Estimated by a model fitted to DFT

Q: What does ML-HSE06 give for Cl on O's site next to Sn on Al's site in alpha-Al2O3?
A: The binding energy of the +2 complex is -0.41 eV.

Q: What does surrogate HSE06 give for Re substituting for Ti paired with a V_O vacancy in anatase (TiO2)?
A: The binding energy of the pair in charge state +2 is 0.11 eV.

Q: What does estimated HSE06 give for a single H interstitial immediately neighbouring one Mg atom in place of a host Ga atom in InGaZnO4 in P2/m (an ordered alloy)?
A: The charge-neutral pair binding energy is 3.2 eV.

Task: estimate the ML-estimated r2SCAN result for Mn_i in the +1 charge state in CdTe (zinc-blende).
Answer: rate-limiting migration barrier 0.37 eV

Q: What does estimated HSE06 give for Zr on Si's site next to interstitial O in β-Si3N4?
A: The binding energy (positive if they attract) (Zr_Si(0) + O_i(0) → Zr_Si–O_i(0)) is 0.95 eV.

Task: estimate the ML-estimated HSE06 result for Fe interstitial in charge state +3 in monoclinic HfO2.
Answer: kinetic barrier to long-range diffusion 3.37 eV

Q: What does estimated HSE06 give for Ga on Si's site next to Se on O's site in hafnon (HfSiO4)?
A: The defect-pair binding energy for Ga_Si(+1) + Se_O(+4) → Ga_Si–Se_O(+5) is 2.89 eV.

Task: estimate the ML-HSE06 result for N on C's site next to interstitial Li in 4H-SiC.
Answer: binding energy associated with N_C(+1) + Li_i(-1) → N_C–Li_i(0) 1.18 eV

Q: What does estimated HSE06 give for the N-on-P substitution directly beside one Cu atom in an interstitial position in zinc-blende InP?
A: The fixed-charge binding energy for N_P(0) + Cu_i(+1) → N_P–Cu_i(+1) is 0.12 eV.

Task: estimate the estimated HSE06 result for B on Zr's site next to Ca on Hf's site in HfZrO4 in Pc (an ordered alloy).
Answer: stabilization energy of the pair in B_Zr(0) + Ca_Hf(0) → B_Zr–Ca_Hf(0) 1.48 eV

Q: What does ML-predicted HSE06 give for diffusing Ga interstitials with charge -1 in Ge (diamond-cubic)?
A: The kinetic barrier to long-range diffusion is 0.78 eV.

Q: What does ML-predicted HSE06 give for a complex of Sc on the Zr site and a vacancy on the Zr site in monoclinic ZrO2 in P21/c (remark: shallow levels aren't counted)?
A: The -1/-2 thermodynamic level (from VBM) is 2.14 eV.

Task: estimate the estimated r2SCAN result for the Be_Si–V_Si complex, q = -2 in Si in Fd-3m (diamond-cubic).
Answer: migration barrier 1.73 eV

Q: What does surrogate HSE06 give for Cl on O's site next to Hf on Ge's site in quartz-type GeO2?
A: The binding energy (positive if they attract) (Cl_O(+1) + Hf_Ge(+1) → Cl_O–Hf_Ge(+2)) is 0.04 eV.

Task: estimate the surrogate HSE06 result for substitutional carbon on the oxygen sublattice next to interstitial cobalt in cubic Sc2O3 in Ia-3 (remark: shallow levels aren't counted).
Answer: transition level above valence band (-2/-3) 5.69 eV

Task: estimate the surrogate HSE06 result for one Cl atom in an interstitial position paired with substitutional Y on the Si site at nearest-neighbour distance in orthorhombic Si2N2O.
Answer: pair binding energy (Y_Si(-1) + Cl_i(+1) → Y_Si–Cl_i(0)) 1.75 eV

Task: estimate the ML-estimated HSE06 result for a complex of Zn in place of one Ga atom and a C atom at an interstitial site in hexagonal GaN.
Answer: binding energy in the neutral charge state 2.7 eV

Task: estimate the ML-HSE06 result for a complex of fluorine at an oxygen site and a lutetium atom occupying a cerium site in ceria (CeO2) in Fm-3m.
Answer: E_B (neutral) 3.15 eV

Task: estimate the surrogate r2SCAN result for Sr(i), q = +2 in ZnO (wurtzite).
Answer: energy barrier for diffusion (excluding formation) 0.64 eV

Task: estimate the ML-predicted HSE06 result for a pair made of a vacant N site and a vanadium interstitial in wurtzite aluminium nitride in P63mc, hexagonal (remark: shallow levels aren't counted).
Answer: (−1/−2) thermodynamic transition level above the valence band edge 5.19 eV

Q: What does surrogate r2SCAN give for Ru-site C with an adjacent Ru vacancy in hcp Ru?
A: The activation energy for migration is 1.56 eV.

Task: estimate the surrogate r2SCAN result for Re on Mg moving with a neighbouring V_Mg carrying total charge +1 in MgO (rock-salt).
Answer: migration barrier 3.43 eV

Q: What does ML-predicted HSE06 give for Ca on In's site next to Te on O's site in bixbyite In2O3 in Ia-3?
A: The stabilization energy of the pair in Ca_In(-1) + Te_O(0) → Ca_In–Te_O(-1) is 0.22 eV.

Q: What does ML-estimated HSE06 give for Si at a site normally held by Ga directly beside C on the Ga sublattice in β-Ga2O3 in C2/m (remark: shallow levels aren't counted)?
A: The (+2/0) level measured from the valence band maximum is 4.07 eV.